At the ML-r²SCAN with HSE06's shift level, Ge₀.₅₄Ti₀.₂₄Nb₀.₂₂O₂.₁₁ glass (remark: a learned potential made the glass; this method failed a lab check) shows a predicted optical band gap (Tauc) of 4.57 eV.

According to ML-r²SCAN+rVV10, Zn₀.₈₁Hf₀.₁₃In₀.₀₆Ox glass (remark: a learned potential made the glass) has a per-atom formation energy of -1.94 eV/atom.

At the ML-HSE06 level, K3Al4GaP5 (P1) shows a high-frequency dielectric constant of 6.82.

At the ML-r²SCAN+rVV10 level, Rb₂AgSb (Cmcm) (remark: without LO-TO splitting) shows a highest optical phonon frequency at Γ of 183 cm^-1.

According to ML-r2SCAN, NaSc₄SiO₂Te₂ (P4/mmm) has a predicted E_g of 0.00 eV.

At the ML-r²SCAN+rVV10 level, CaAlReO6 (P312) shows an incompressibility of 120 GPa.

According to ML-r²SCAN+rVV10 with HSE06 band edges, Pnnm OsP2(010) on P42/mnm NiF2(100) has a VBO (OsP₂ relative to NiF₂) of 2.27 eV.

According to ML-r²SCAN with HSE06 band edges, H in an interstitial position in CaCO₃ (calcium carbonate) (Pnma) (in the growth environment that most promotes this defect) (remark: further charges may be stable) has an E_form (E_F at midgap) of 1.99 eV.

According to ML-r2SCAN, Hg₃SeS₂ (C2) has a G of 10.4 GPa.

According to ML-r2SCAN, BaClF (barium chloride fluoride) (P4/nmm) has a G of 21.6 GPa.

According to ML-r2SCAN, a crystalline Au₃HfC₄/a-HfO₂ stack, interfacial oxygen 2 nm⁻² (remark: a learned potential made the glass) has an unrelaxed work of adhesion of 2.92 J/m^2.

According to ML-r²SCAN+rVV10 with HSE06 band edges, the Ta₂O₅(111)/Pd(111) interface has an n-type Schottky barrier height of 1.67 eV.

At the ML-r²SCAN+rVV10 level, Ga₀.₃₅In₀.₂₉Hf₀.₂₂Sn₀.₁₄O₁.₆₈ glass (remark: a learned potential made the glass) shows a per-atom formation energy of -2.31 eV/atom.

At the ML-r2SCAN level, Na3SrCa2P3 (P63/mmc) shows a r2SCAN electronic dielectric constant of 6.70.

At the ML-DD-r²SCANH with spin-orbit coupling level, Cd₂Zn₂PTeSBr (P222₁) shows a predicted E_g of 2.17 eV.

At the ML-r²SCAN+U level, NiGeSi₂O₇ (P1) shows an incompressibility of 143 GPa.